Estimated by a model fitted to DFT

P63/mmc MoTe2(0001) on C2/c ZnSiO3(010)
functional: ML-r2SCAN+rVV10
interface separation energy: 0.31 J m⁻²

Pm-3m Ni3Ge(111) on I4/mmm WSi2(101)
functional: ML-r2SCAN+rVV10
interface separation energy: 3.76 J m⁻²

P63/mmc Ru(0001) on Fm-3m PbF2(110)
functional: ML-r2SCAN+rVV10
remark: this method failed a lab check: work of separation
interface separation energy: 0.79 J m⁻²

P4/mmm BaNb4O6(001) on Fm-3m VN(100)
functional: ML-r2SCAN+rVV10
interface separation energy: 2.05 J m⁻²

Fe₃Al(100)/SrO(100) interface
functional: ML-r2SCAN+rVV10
remark: this method failed a lab check: work of separation
interface separation energy: 1.34 J m⁻²

ZrPtGe(100)/NdCd(100) interface
functional: ML-r2SCAN+rVV10
interface separation energy: 3.59 J m⁻²

BaB₂Se₆(001)/YScO₃(100) interface
functional: ML-r2SCAN+rVV10
interface separation energy: 0.5 J m⁻²

GeS(001)/SrIn₂P₂(0001) interface
functional: ML-r2SCAN+rVV10
interface separation energy: 0.89 J m⁻²

I4/mmm In(001) on I4/mcm Ta2B(001)
functional: ML-r2SCAN+rVV10
interface separation energy: 2.54 J m⁻²

P42/mnm MoO2(001) on P-31c Ti3O(10-10)
functional: ML-r2SCAN+rVV10
interface separation energy: 4.53 J m⁻²

CoAl(110)/δ-MoN-type MoN(10−10) stack
functional: ML-r2SCAN+rVV10
remark: this method has passed no lab check, and failed one on pairs that react
work of interfacial separation per unit area: 3.01 J m⁻²

Nb₄N₅(001)/YSb(100) interface
functional: ML-r2SCAN+rVV10
interface separation energy: 1.25 J m⁻²

CuSe₂(001)/Sr₂NBr(10-11) interface
functional: ML-r2SCAN+rVV10
remark: this method failed a lab check: work of separation
interface separation energy: 1.19 J m⁻²

Hf₃Al₃C₅(0001)/WS₂(0001) interface
functional: ML-r2SCAN+rVV10
remark: this method failed a lab check: work of separation
interface separation energy: 1.9 J m⁻²

ScN(100)/ScAuSn(100) interface
functional: ML-r2SCAN+rVV10
interface separation energy: 0.98 J m⁻²

Co₂AlSi₂(0001)/MgGeAs₂(110) interface
functional: ML-r2SCAN+rVV10
remark: this method failed a lab check: work of separation
interface separation energy: 1.37 J m⁻²

C2/m TaSb2(20-1) on Pnnm CuSe2(010)
functional: ML-r2SCAN+rVV10
interface separation energy: 0.8 J m⁻²

Ni₃Ge(111)/ZnPdF₆(0001) interface
functional: ML-r2SCAN+rVV10
remark: this method failed a lab check: work of separation
interface separation energy: 2.14 J m⁻²